Approximate values from a learned model for real and hypothetical materials (not calculations):

With ML-r²SCAN+rVV10, we obtain for LiAgThTe3 [Cmcm, orthorhombic] an effective mass of holes of 0.70 m0.
With ML-r²SCAN, we obtain for the (110) surface of LaNi2Pt3 [Cmcm, orthorhombic] a surface energy σ of 1.66 J/m^2.
With ML-r²SCAN, we obtain for Ag with F in solid solution (550 K) a Gibbs free energy of grain boundary segregation of -0.62 eV.
With ML-r²SCAN, we obtain for Sr2SO5 [Pnma] an optical permittivity ε_opt of 2.95.
With ML-r²SCAN, we obtain for AgTiVO5 [P1, triclinic] (at 300 K) an isotope-pure lattice thermal conductivity (LTC) of 1.67 W m⁻¹ K⁻¹.
Calculations on In2TaO5 [P1, triclinic] with ML-r²SCAN yield a CBM effective mass of 1.05 m0.
With ML-r²SCAN, we obtain for the (100) surface of TaTiS4 [P2_1/c, monoclinic] a surface energy σ of 0.11 J/m^2.
Calculations on an In_Zn center in Zn3O(SO4)2 [P2_1/m, monoclinic] (in the growth that favours it most) with ML-r²SCAN with HSE06 band edges (remark: further charges may be stable) yield a formation energy ΔE_f with the Fermi level at the center of the bandgap of 0.48 eV.
Calculations on a TiRu/O-terminated diamond(001) stack with ML-r²SCAN with HSE06 band edges (remark: this method failed a lab check) yield a Φ_Bn of 3.56 eV.
With ML-r²SCAN+rVV10, we obtain for Al7AsP6 [I-4m2, tetragonal] a G of 50 GPa.
With ML-PBEsol+U, we obtain for Sr6Fe5Cu10Re3O26 [P3, trigonal] a static dielectric constant of 17.6.
Calculations on the interface of BaSnO3 with LaGaxSc1−xO3 (x = 0.25) on LaScO3(001) with an ML model of a dielectric-dependent hybrid + SOC (remark: this method failed a lab check) yield a valence band step from LaGa0.25Sc0.75O3 to BaSnO3 of -0.60 eV.